Estimated by a model fitted to DFT

According to ML-estimated HSE06, S_Si–Li_Si in diamond cubic elemental silicon (remark: shallow levels aren't counted) has an ε(+1/0) − Ev of 0.7 eV.

According to surrogate HSE06, K on Al's site next to a vacancy of Al in wurtzite AlN [P63mc] (remark: shallow levels aren't counted) has an ε(+2/+1) − Ev of 0.28 eV.